compound & space group & method & phonon-limited resistivity at 300 K [μΩ cm] \\
\hline
TbBeGe & P63/mmc & ML-r2SCAN & 21.4 \\
TaGa & Pnma & ML-PBEsol & 29.2 \\
MnCo4Ga3 & Fmm2 & ML-r2SCAN & 27.5 \\
Sn$_{2}$Ga$_{6}$YLa$_{3}$ & I4$_{1}$/amd & ML-r2SCAN & 63 \\
Sn$_{4}$Ir$_{4}$Y$_{3}$ & I$\bar{4}$3m & ML-r2SCAN & 181 \\
V2Ga3Fe4IrRu6 & P-1 & ML-r2SCAN & 40.3 \\
Hg5SeS4 & R3m & ML-PBEsol + SOC & 79 \\
Sr$_{2}$Cu$_{4}$Te$_{12}$W$_{3}$Au$_{3}$ & I4mm & ML-PBEsol & 117 \\
ScHf3Be4Ge3Si & P3m1 & ML-r2SCAN & 16.0 \\
Ni2Co2SeS7 & Pm & ML-PBEsol & 58 \\
GdZrIr6 & P4/mmm & ML-r2SCAN & 20.1 \\
GaCoMn$_{2}$N & P$\bar{3}$m1 & ML-r2SCAN & 58 \\
Fe$_{4}$Ti$_{3}$Si & P4/mmm & ML-PBEsol & 15.8 \\
ZnAg$_{2}$Mg & Fm$\bar{3}$m & ML-r2SCAN & 4.7 \\
RhPt$_{3}$Cd$_{7}$Zn$_{7}$ & P3m1 & ML-PBEsol + SOC & 14.3 \\
IrNbGe & Pnma & ML-r2SCAN & 61 \\
Zn$_{2}$Ni$_{3}$P & R$\bar{3}$m & ML-r2SCAN & 18.4 \\
Ir$_{7}$La & Fm$\bar{3}$m & ML-PBEsol + SOC & 17.8 \\
Ga$_{3}$Pd$_{2}$Ca & P6/mmm & ML-PBEsol & 16.8 \\
NaRu3O8 & P-3m1 & ML-r2SCAN & 76 \\
Pt$_{45}$Ni$_{3}$Co$_{2}$Al$_{10}$ & P$\bar{6}$m2 & ML-PBEsol & 37.4 \\
Mo$_{2}$Ta$_{5}$ & R$\bar{3}$m & ML-PBEsol & 12.7 \\
TbPt3B2 & P6/mmm & ML-r2SCAN & 51 \\
InHfPd$_{2}$ & P4/mmm & ML-PBEsol & 30.4 \\